# ML estimates (not simulated directly)

* K3Ca8Mn6 [C2/m]: ML-r2SCAN meta-GGA elastic tensor component C11 34 GPa
* SnAgCu [Immm]: ML-r2SCAN meta-GGA R(650 nm) 75.0 %